# Values estimated by a neural network (not first-principles results)

[ML-r²SCAN with HSE06 band edges] orthorhombic AuBaSF (space group Cmme), K_{Ba} center, under the most favorable growth conditions for the defect (remark: further charges may be stable): formation energy with Fermi level in mid gap = -0.65 eV
[ML-HSE06 + SOC] Al0.4375Ga0.5625N/Mg0.375Zn0.625O interface (substrate: GaN(0001)) (remark: this method failed a lab check): electron barrier from the first layer into the second = -0.38 eV
[ML-HSE06 + SOC] In0.875Ga0.125As/In0.1875Al0.8125As0.9375Sb0.0625 on InP(001) (remark: this method failed a lab check): electron barrier from the first layer into the second = 0.96 eV
[ML-r²SCAN with HSE06 band edges] ScSi on ZnO(10-10) (remark: this method failed a lab check): electron barrier = -0.28 eV
[ML-r²SCAN+rVV10] Ac2CdGaGeCl6 (space group P21): mean electron effective mass = 1.24 electron masses
[ML-r2SCAN] trigonal lanthanum iron nitride LaFeN2 (space group P3121), Vac_{N}^{×} center, N-rich conditions: formation energy = 2.13 eV
[ML-r2SCAN] crystalline TaZrC2 gate on ZrO2 (remark: a learned potential made the glass): unrelaxed work of separation = 2.06 J/m²
[ML-r²SCAN+rVV10 with HSE06 band edges] Ti3C2Cl2/monolayer GaTe (remark: this method failed a lab check): electron barrier = 1.04 eV
[ML-r²SCAN+rVV10 with HSE06 band edges] P4/mmm NbRu(111) on P-3m1 SnS2(0001) (remark: this method failed a lab check): electron barrier = 0.63 eV
[ML-r2SCAN] orthorhombic Hf2Fe3Pt5 intermetallic (space group Ibam), (010) facet: work function = 4.53 eV
[ML-r²SCAN+rVV10 with HSE06 band edges] MgO(100) (Fm-3m) with a HfSi(210) (Pnma) overlayer (remark: this method failed a lab check): electron barrier = 2.97 eV
[ML-r²SCAN+rVV10] tetragonal Mg7Cd2In intermetallic (space group P4/mmm), (001) facet: surface energy = 0.76 J/m²
[ML-r2SCAN] Ta2MnFe2GeIr4 (space group P3m1): formation energy = -0.40 eV per atom
[ML-HSE06 + SOC] AlAs0.25Sb0.75/InAs interface (substrate: Al0.625Ga0.375As0.4375Sb0.5625(001)) (remark: this method failed a lab check): hole barrier from the first layer into the second = 0.10 eV
[ML-r2SCAN] rhombohedral Zr2AgGe3BiO12(01-12) surface (space group R-3): ionization potential = 6.23 eV
[ML-r2SCAN] AgAsO3 (space group P-1), neutral O vacancy, O-rich: formation energy = 1.45 eV
[ML-r2SCAN] trigonal Na2Ga2O7B2(0001) surface (space group P-31c): surface energy = 0.52 J/m²
[ML-r²SCAN+rVV10] Pd2Si(0001) (P-62m) on top of TiW(111) (Fd-3m) [bcc (111)], coincidence cell 2 (remark: this method failed a lab check): work of separation = 4.69 J/m²
[ML-r2SCAN] crystalline Ru3Ni gate on ZrO2 (remark: a learned potential made the glass): unrelaxed work of separation = 1.63 J/m²
[ML-r2SCAN] orthorhombic HgNa2GeS4(110) surface (space group Pmn21): surface energy = 0.21 J/m²
[ML-r2SCAN] calcium in tantalum at 700 K: free energy of segregation to grain boundaries = -1.17 eV
[ML-HSE06 + SOC] Al0.0625Ga0.9375As0.3125P0.6875/GaAs0.875P0.125 on GaAs0.125P0.875(001) (remark: this method failed a lab check): electron barrier from the first layer into the second = -0.03 eV
[ML-r2SCAN] crystalline Ag3W on amorphous Al2O3 with 2 O/nm² between them (remark: a learned potential made the glass): unrelaxed work of separation = 1.73 J/m²
[ML-r²SCAN+rVV10] trigonal Pd2Bi5Ge3Sb5O30(11-20) surface (space group P312), from the bulk band edges: ionization potential = 7.09 eV